Ba$_{2}$RhS$_{6}$Zr [No. 225] by ML-r2SCAN meta-GGA -> ratio of bulk modulus to shear modulus 1.94
C8H12F6N4O6Te2Zn [P-1] by ML-r2SCAN+rVV10 -> ratio of bulk modulus to shear modulus 2.23